# A fitted model's guesses

Within ML-HSE06+SOC, the ZnCdSe (Zn fraction 0.25)/InAlP (In fraction 0.8125) interface on a (001) GaAs substrate (remark: this method failed a lab check) is found to have a valence band lineup (Zn₀.₂₅Cd₀.₇₅Se measured from In₀.₈₁₂₅Al₀.₁₈₇₅P) of -0.18 eV.
non-crystalline (ZnO)₀.₅₆(SiO₂)₀.₂₆(WO₃)₀.₀₉(GeO₂)₀.₀₉ was studied in ML-r2SCAN+rVV10 (remark: a learned potential made the glass), where its gravimetric density equals 4.70 g/cm³.
LaBiOSe₂ (#129) was studied in ML-hybrid DFT (HSE06), where its electronic dielectric constant equals 14.3.
Zr₄InPN₂ (#187) was studied in ML-DFT (r2SCAN), where its formation energy per atom equals -1.44 eV atom⁻¹.
rhombohedral RbDyS₂ (0001) contacted by fcc Ni (111) was studied in ML-r2SCAN+rVV10 with HSE06 band edges (remark: this method failed a lab check; 4f levels left out), where its electron Schottky barrier equals 2.90 eV.
Within ML-hybrid DFT (HSE06), Na2La7TcSb4S4N14 (P-1) is found to have an electronic dielectric constant of 6.79.
RbY₃Zr₂O₉ (#11) was studied in ML-DFT (r2SCAN), where its average electron effective mass equals 1.21 m_0.
Mg₇V₂NiH₂O₁₂ (#63) was studied in ML-r2SCAN+U, where its bulk modulus equals 153 GPa.
Ba₂ScV₃O₁₁ (#14) was studied in ML-DFT (r2SCAN), where its average electron effective mass equals 5.5 m_0.
Sr₂Sc₂Sn₄Bi₉ (#156) was studied in ML-r2SCAN+rVV10, where its bulk modulus equals 42.2 GPa.
Mg₂Au on AlAs (001) was studied in ML-DFT (r2SCAN), where its interfacial energy γ equals 0.60 J m⁻².
CaRhAuLi₅ (#44) was studied in ML-DFT (r2SCAN), where its modulus of rigidity (G) equals 16.1 GPa.
Within an ML model of the study of a defect (r2SCAN, against HSE06's band edges), C(O) in Nd₂Mo₂O₉ (#156) (remark: further charges may be stable) is found to have an energy of formation of the defect with the Fermi energy at the gap centre, in the growth limit that favours it of 3.13 eV.
Neutral V(O) in Ag₅Ac₂O₆ (#162) (O-rich) was studied in ML-DFT (r2SCAN), where its defect formation energy equals 1.27 eV.
Ga₂₀Al₃K₆ (#225) was studied in ML-DFT (r2SCAN), where its α_V/3 at 300 K equals 23.6 ppm/°C.
Within ML-HSE06+SOC, the InGaAs (In fraction 0.25)/SiGe (Ge fraction 0.125) interface on a (001) InP substrate (remark: this method failed a lab check) is found to have a valence band lineup (In₀.₂₅Ga₀.₇₅As measured from Si₀.₈₇₅Ge₀.₁₂₅) of -0.05 eV.